Approximate values from a learned model for materials that may not exist (not first-principles results).

ZrTiVO6 (Pca21) | ML-DFT (r2SCAN) | m$_h$*: 8.8 m0
(001)-oriented Y$_3$IrO surface (Cmcm, #63) | ML-DFT (r2SCAN) | electron work function: 2.85 eV